Estimates for ideal, clean interfaces

At the surrogate r2SCAN+rVV10 level, cesium(110)/copper(110) shows a work of separation of 0.92 J/m².